These calculated values have been blurred a little, so none is exact

## HfZrO4 (Pc), Mg on Hf's site next to Ta on Hf's site, an ordered alloy
approximate HSE06 results
transition level above valence band (-1/-2): 5.05 eV

## monoclinic HfO2 (P21/c), C on O's site next to C on O's site
approximate HSE06 results
remark: a level of C_O–C_O may be missing
transition level above valence band (-1/-2): 4.17 eV

## corundum (aluminum(III) oxide), substitutional C on the Al site complexed with substitutional La on the Al site
approximate HSE06 results
transition level above valence band (+2/+1): 0.92 eV